Estimated by a model fitted to DFT

trigonal Ti3O(10-11) on tetragonal TiGa3(001) by ML-predicted r2SCAN+rVV10 → work of separation 3.5 J/m²
orthorhombic Zn2SnO4(010) [spinel (110)] on orthorhombic LaYO3(001) by ML-predicted r2SCAN+rVV10 → work of separation 2.3 J/m²